Estimated by a model fitted to DFT

ML-predicted HSE06 predicts that the H_Si-N_C complex in 3C-SiC has a binding energy with the Fermi level at mid-gap of 1.41 eV.

surrogate HSE06 gives a single Nb atom replacing Ga as a nearest neighbour of As substituting for Ga in wurtzite GaN an equilibrium binding energy at the valence band's top of -1.67 eV.

ML-predicted HSE06 predicts that lanthanum in place of one aluminum atom next to a Cu_i interstitial in α-Al2O3 has a neutral complex dissociation energy of 0.58 eV.

ML-estimated HSE06 predicts that the nearest-neighbour pair of substitutional Sn on the Al site and one Lu atom in place of a host Al atom in wurtzite AlN has a E_B (neutral) of 0.23 eV.

ML-estimated HSE06 gives the H_Si-Sb_Si pair in diamond cubic Si (space group Fd-3m) a binding energy (Fermi level at mid-gap) of 0.88 eV.

estimated HSE gives the vanadium interstitial complexed with a substitutional niobium impurity at the silicon site in β-Si3N4 a binding energy of the complex (neutral defects, positive means attraction) of 1.69 eV.

ML-HSE06 predicts that Sr on Si's site next to interstitial Li in alpha-quartz SiO2 (space group P3221) has a Fermi-level-dependent binding energy at mid-gap of 2.87 eV.

estimated HSE06 predicts that a K_Ga substitution paired with molybdenum at a gallium site in monoclinic Ga2O3 has an energy released by the reaction K_Ga(0) + Mo_Ga(+2) → K_Ga–Mo_Ga(+2) of 1.26 eV.

ML-predicted HSE06 gives a nearest-neighbor pair of substitutional Ta on the Hf sublattice and substitutional P on the O sublattice in monoclinic HfO2 a binding energy of the neutral pair of 2.96 eV.

ML-HSE06 gives As on O's site next to a vacancy of Hf in HfZrO4 (space group Pc) (an ordered alloy) a binding energy, neutral complex from neutral partners of 6.89 eV.